Approximate values from a learned model for materials that may not exist (not first-principles results):

Task: estimate the ML-r2SCAN result for a neutral Y vacancy in Ca7La3Y15Ag14O41 (P-1) (Y-rich).
Answer: defect formation energy 11.86 eV

Q: What does ML-r2SCAN give for a neutral Ir vacancy in IrAl (Pm-3m) (Ir-rich)?
A: The defect formation energy is 1.25 eV.

Q: What does ML-r2SCAN give for a neutral vacant O site in Pa2Sr2O7 (Cmmm, #65) (O-rich)?
A: The defect formation energy is 6.12 eV.

Task: estimate the ML-r2SCAN result for a neutral vacant Ca site in CaF2 (calcium difluoride) (Pnma, #62) (Ca-rich).
Answer: defect formation energy 14.12 eV

Q: What does ML-r2SCAN give for a neutral O vacancy in K2Bi8O13 (C2/m) (O-rich)?
A: The defect formation energy is 2.85 eV.

Task: estimate the ML-r2SCAN result for a neutral vacant Pt site in Pt2Li (Fd-3m, #227) (Pt-rich).
Answer: defect formation energy 1.74 eV

Q: What does ML-r2SCAN give for a neutral vacant Sr site in Sn2Pt4Sr (I4/mcm, #140) (Sr-rich)?
A: The defect formation energy is 3.50 eV.

Task: estimate the ML-r2SCAN result for a neutral vacant Zr site in AuCuZr (I4mm, #107) (Zr-rich).
Answer: defect formation energy 1.86 eV

Q: What does ML-r²SCAN+D4 give for a neutral vacant S site in AlSr2SbS5 (Cmc2_1, #36) (S-rich)?
A: The defect formation energy is 2.53 eV.

Q: What does ML-r2SCAN give for a neutral vacant Pt site in PtV12Ge3 (Pmmm, #47) (Pt-rich)?
A: The defect formation energy is 4.53 eV.

Task: estimate the ML-r²SCAN+rVV10 result for a neutral vacant S site in Au3PdSnGaBa2S8 (C222_1, #20) (S-rich).
Answer: defect formation energy 1.64 eV

Q: What does ML-r2SCAN give for a neutral Hg vacancy in CaHg3 (P63/mmc) (Hg-rich)?
A: The defect formation energy is 0.52 eV.

Q: What does ML-r2SCAN give for a neutral vacant N site in Cr3Nb3N (Fd-3m, #227) (N-rich)?
A: The defect formation energy is 3.85 eV.

Q: What does ML-r²SCAN+rVV10 give for a neutral vacant Cs site in Cs4Te2Se3S (P1, #1) (Cs-rich)?
A: The defect formation energy is 3.40 eV.

Q: What does ML-r²SCAN+rVV10 give for a neutral vacant Ti site in Ti2GeTe4 (C2/m, #12) (Ti-rich)?
A: The defect formation energy is 2.21 eV.

Q: What does ML-r²SCAN+rVV10 give for a neutral vacant C site in Y2C2Sb (C2/m, #12) (C-rich)?
A: The defect formation energy is 1.38 eV.